Task: estimate the ML-r2SCAN with HSE06 band edges result for Cl on O's site in Ba3La2O6 [I4/mmm] (in the growth that favours it most) (remark: further charges may be stable).
Answer: defect formation enthalpy with the Fermi energy at midgap -0.11 eV

Task: estimate the ML-r2SCAN+rVV10 with HSE06 band edges result for a vacant As site (Va_As) in Al4As2Se3 [#9] (optimal growth conditions for forming the defect) (remark: further charges may be stable).
Answer: defect formation enthalpy with the Fermi energy at midgap 2.82 eV

Q: What does ML-r2SCAN with HSE06 band edges give for a Ge interstitial (Ge_i) in Mg3GeO [#221] (optimal growth conditions for forming the defect) (remark: further charges may be stable)?
A: The defect formation enthalpy with the Fermi energy at midgap is 4.12 eV.

Task: estimate the ML model of the study of a defect (r2SCAN+rVV10, against HSE06's band edges) result for Pm on K's site in K4Y3ScS8 [R-3m] (remark: further charges may be stable).
Answer: formation energy of the defect with the Fermi level at mid-gap, under growth conditions that favour it -1.31 eV